Estimates from a network trained on simulations for materials that may not exist (not simulated directly):

[ML-r²SCAN shifted to the HSE06 gap] ordered Ga0.75Al0.25P (P-43m, cubic): energy at which direct absorption first reaches 1 per micrometre = 2.84 eV
[ML-r²SCAN+U+rVV10 shifted to the HSE06 gap] CuF6FeRb2 (Fm-3m, cubic): energy at which direct absorption first reaches 1 per micrometre = 1.92 eV
[ML-r²SCAN+rVV10 shifted to the HSE06 gap] BrCsF2Sn (Cm, monoclinic): energy at which direct absorption first reaches 1 per micrometre = 4.31 eV
[ML-r²SCAN shifted to the HSE06 gap] S11Sr2Ta2TeZn2 (P4/mmm, tetragonal): energy at which direct absorption first reaches 1 per micrometre = 2.50 eV
[ML-r²SCAN+rVV10 shifted to the HSE06 gap] Cs5NaO2Cl2 (Amm2): energy at which direct absorption first reaches 1 per micrometre = 2.88 eV
[ML-r²SCAN+rVV10 shifted to the HSE06 gap] C12H14Nb2O3 (P-1, triclinic): energy at which direct absorption first reaches 1 per micrometre = 3.59 eV
[ML-r²SCAN+U shifted to the HSE06 gap] Nb3O7Cl (Amm2): energy at which direct absorption first reaches 1 per micrometre = 3.71 eV
[ML-r²SCAN+rVV10 shifted to the HSE06 gap] RbS2Sc (C2/c, monoclinic): energy at which direct absorption first reaches 1 per micrometre = 3.84 eV
[ML-r²SCAN shifted to the HSE06 gap] Na2TlGaO3 (Pmmn): energy at which direct absorption first reaches 1 per micrometre = 3.36 eV
[ML-r²SCAN+rVV10 shifted to the HSE06 gap] C13Ag11ClF3SbO2 (P-1): energy at which direct absorption first reaches 1 per micrometre = 1.82 eV
[ML-r²SCAN+rVV10 shifted to the HSE06 gap] Al6CaH12O28S4 (R-3m, rhombohedral): energy at which direct absorption first reaches 1 per micrometre = 8.46 eV
[ML-r²SCAN+rVV10 shifted to the HSE06 gap] PtN2S2 (C2/m): energy at which direct absorption first reaches 1 per micrometre = 2.87 eV